# Values estimated by a neural network for real and hypothetical materials (not simulated directly)

ML-r2SCAN predicts that the (031) facet of Ge<sub>3</sub>Ir<sub>5</sub> in Pbam has a surface energy of 1.6 J/m².
ML-r2SCAN gives amorphous La38Si39Sr19Y4 oxynitride with 15% N (remark: a learned potential made the glass) a predicted gap with tail states of 3.4 eV.
ML-r2SCAN gives CsCuFe<sub>2</sub>Se<sub>4</sub> in Ccc2 (temperature: 300) a mean lattice thermal conductivity with one isotope of each element at 300 K by the Boltzmann equation in r2SCAN of 0.9 W/(m K).
ML-HSE06+SOC predicts that Al0.5625Ga0.4375Sb/GaAs on InAs(001) (remark: this method failed a lab check) has a hole barrier from the first layer into the second of 0.1 eV.